Machine-learning estimates, not calculations

We ran surrogate r2SCAN+rVV10 on P-3m1 MgBr2(0001) on Pna21 ZnCl2(010) and found that its W_sep is 0.17 J/m². We ran surrogate r2SCAN+rVV10 on a spinel ZnCr2O4(100)/brownmillerite Ba2In2O5(100) junction and found that its W_sep is 3.49 J/m². We ran surrogate r2SCAN+rVV10 on a hexagonal Hf2S(0001)/monoclinic Ni3Sn4(20-1) junction and found that its W_sep is 3.41 J/m². When P63/mmc Ru(10-11) on R-3c Cr2O3(01-12) is calculated with surrogate r2SCAN+rVV10 (remark: this method failed a lab check: work of separation), the W_sep is 2.23 J/m². When a SnSe(100) [Pnma]/scheelite-type SrZnF4(112) junction is calculated with surrogate r2SCAN+rVV10, the W_sep is 0.34 J/m². We ran surrogate r2SCAN+rVV10 on a tetragonal HfSiS(001)/bcc Cr(100) junction and found that its W_sep is 1.44 J/m². We ran surrogate r2SCAN+rVV10 on Os(0001) deposited on zircon-structured YVO4(100) (remark: this method failed a lab check: a work of adhesion's change between two substrates) and found that its W_sep is 1.11 J/m². We ran surrogate r2SCAN+rVV10 on a cubic MgPd(110)/cubic InP(110) junction (remark: this method failed a lab check: work of separation) and found that its W_sep is 1.43 J/m².